# Predictions of a model fitted to DFT (not calculations)

Task: estimate the ML-r2SCAN result for amorphous Si43Y34Ca23 oxide (remark: a learned potential made the glass).
Answer: static relative permittivity 11

Q: What does ML-r2SCAN give for amorphous Nb0.65Ti0.27Ta0.08Ox (remark: a learned potential made the glass)?
A: The static relative permittivity is 26.

Task: estimate the ML-r2SCAN result for amorphous Si77La14Al9 oxynitride with 49% N (remark: a learned potential made the glass).
Answer: static relative permittivity 10

Task: estimate the ML-r2SCAN result for amorphous Ta45Zn24Ge16Ag15 oxide (remark: a learned potential made the glass).
Answer: static relative permittivity 16

Task: estimate the ML-r2SCAN result for amorphous Lu61Hf39 oxide (remark: a learned potential made the glass).
Answer: static relative permittivity 17

Task: estimate the ML-r2SCAN result for amorphous Ni64Ge26Ta10 oxide (remark: a learned potential made the glass).
Answer: static relative permittivity 12

Task: estimate the ML-r2SCAN result for amorphous Ba96Ge4 oxide (remark: a learned potential made the glass).
Answer: static relative permittivity 18

Q: What does ML-r2SCAN give for amorphous Si49N19H22O10 at 2.303 g/cm³ (remark: a learned potential made the glass)?
A: The static relative permittivity is 9.